All values below are estimates from a machine-learned model of what the named method would give, not calculations or measurements. Some random noise has been added.

For the interface segregation energy for Be on a host lattice site at the interface of SiGe (110) with an overlayer of dizirconium silicide (relaxed from COD 2310931) (remark: an idealized interface), the ML-DFT (r2SCAN) value is about -1.1 eV.
In the case of N at a site normally held by Ge at the interface that germanium (100) forms with titanium disilicide (remark: an idealized interface), the interface segregation energy (lowest-energy interface site minus semiconductor bulk site) from ML-DFT (r2SCAN) is about -1.9 eV.
Based on ML-DFT (r2SCAN), the energy of segregation (dopant at the optimal interface site minus dopant in the semiconductor) for one Fe atom in an interstitial position at the plane of contact between PdCu (relaxed from COD 9008813) and germanium (100) (remark: an idealized interface) is estimated at -2.5 eV.
Next is the Ru_i defect at the interface of palladium monogermanide (MnP type) on silicon (111) (remark: an idealized interface), where ML-DFT (r2SCAN) puts the segregation energy (energy change on moving the dopant from inside the semiconductor to its most stable interface site) at -1.9 eV.
Property: segregation energy (energy change on moving the dopant from inside the semiconductor to its most stable interface site); system: C substituting for Si in the interfacial region of hafnium digermanide/silicon (110) (remark: an idealized interface); ML-DFT (r2SCAN) value: -1.10 eV.
Evaluating the interface segregation energy for a single Fe interstitial located at the silicon (111)/yttrium monotelluride boundary (remark: an idealized interface) with ML-DFT (r2SCAN) gives -1.31 eV.
Applied to a substitutional S atom at the interface between pentatitanium trisilicide (Mn5Si3 type) and germanium (110) (remark: an idealized interface), ML-DFT (r2SCAN) gives the interfacial segregation energy (energy at the preferred interface site, taking the semiconductor interior as zero) as about -3.5 eV.
In the ML-DFT (r2SCAN) description of the Na_i defect at the interface between gadolinium disilicide and silicon (110) (remark: an idealized interface), the interface segregation energy is -1.7 eV.
ML-DFT (r2SCAN) predicts the bulk-to-interface transfer energy (dopant energy at the best interface site minus that in the semiconductor) for the titanium monosilicide/germanium (111) heterointerface hosting an interstitial O atom (remark: an idealized interface) to be -1.3 eV.
Result for the Au interstitial at the dinickel boride/germanium (111) interface (remark: an idealized interface), ML-DFT (r2SCAN) level, dopant segregation energy (best interface site relative to the semiconductor interior, negative if the interface is preferred): about -1.57 eV.
Applied to substitutional Sb at the plane of contact between dinickel boride and silicon (111) (remark: an idealized interface), ML-DFT (r2SCAN) gives the segregation energy (minimum dopant energy over interface sites minus its energy within the semiconductor) as -0.5 eV.
Here the interfacial segregation energy (energy at the preferred interface site, taking the semiconductor interior as zero) for N at an interstitial site at the silicon (110) face beneath a layer of hafnium digermanide (remark: an idealized interface) is given by ML-DFT (r2SCAN) as -2.0 eV.
In the case of the As_Ge substitutional defect at the germanium (111) face beneath a layer of TaNi2 (relaxed from COD 1522278) (remark: an idealized interface), the interfacial dopant segregation energy from ML-DFT (r2SCAN) is -1.2 eV.
The ML-DFT (r2SCAN) data give the segregation energy (energy change on moving the dopant from inside the semiconductor to its most stable interface site) for an interface between Ti3Au and germanium (110) containing a substitutional Ga atom (remark: an idealized interface) as about -0.3 eV.
